Surrogate-model predictions

4H-SiC, complex of S substituting for C and a Cu interstitial
functional: estimated HSE06
binding energy (positive if they attract) (Fermi level at the conduction band's bottom): 0.8 eV

θ-Al2O3, 1NN complex of Ga on the Al sublattice with an extra Cu atom between lattice sites
functional: ML-predicted HSE06
binding energy (positive if they attract) (Ga_Al(0) + Cu_i(+2) → Ga_Al–Cu_i(+2)): 0 eV

baddeleyite (ZrO2), La on the Zr sublattice next to the Ba-on-Zr substitution
functional: estimated HSE06
charge-conserving binding energy for Ba_Zr(-2) + La_Zr(-1) → Ba_Zr–La_Zr(-3): -0.09 eV

w-AlN, Zr replacing an Al atom paired with a Ni interstitial
functional: ML-predicted HSE06
fixed-charge binding energy for Zr_Al(+1) + Ni_i(+1) → Zr_Al–Ni_i(+2): -0.43 eV

crystalline InGaZnO4, with Ga and Zn ordered in rows, single Sn atom replacing Zn with Ta on the In sublattice as its nearest neighbour
functional: estimated HSE06
charge-conserving binding energy for Sn_Zn(+2) + Ta_In(+2) → Sn_Zn–Ta_In(+4): -0.96 eV

α-quartz SiO2 (P3221), Zn at a site normally held by Si with the F_O substitutional defect as its nearest neighbour
functional: ML-predicted HSE06
binding energy at E_F = mid-gap: 4 eV

cubic In2O3, Br_O-Y_In pair
functional: estimated HSE06
neutral-state association energy: -0.05 eV

β-Si3N4, V_Si vacancy beside substitutional niobium on the silicon sublattice
functional: ML-estimated HSE06
charge-neutral pair binding energy: 3.92 eV

bulk hexagonal BN, Al on B's site next to Y on B's site
functional: ML-HSE06
association energy for Al_B(-1) + Y_B(0) → Al_B–Y_B(-1): 0.74 eV

wurtzite GaN (P63mc), nearest-neighbour pair of interstitial Cl and Ca at a site normally held by Ga
functional: ML-predicted HSE06
binding energy (positive if they attract) (Ca_Ga(0) + Cl_i(+1) → Ca_Ga–Cl_i(+1)): 0.8 eV

zinc-blende GaP, one Ta atom in place of a host Ga atom and the N-on-P substitution on neighbouring sites
functional: estimated HSE06
E_B (neutral): 0.51 eV

rutile TiO2, Mg on Ti's site next to Te on O's site
functional: ML-estimated HSE06
binding energy with pair and constituents neutral: 2.59 eV

periclase (MgO), Sb on Mg's site next to Ti on Mg's site
functional: ML-predicted HSE06
reaction energy gain for Sb_Mg(0) + Ti_Mg(0) → Sb_Mg–Ti_Mg(0): 0.64 eV

polar orthorhombic HfO2, La on Hf's site next to interstitial N
functional: ML-HSE06
pair binding energy at total charge +3: 0.91 eV

zinc-blende GaAs, Li on the Ga sublattice adjacent to Be on the Ga sublattice
functional: estimated HSE06
binding energy (positive if they attract) (between neutral defects): 0.18 eV

cubic InP (F-43m), Fe_In-Na_i pair
functional: estimated HSE06
binding energy when E_F lies at the valence band's top: 0.11 eV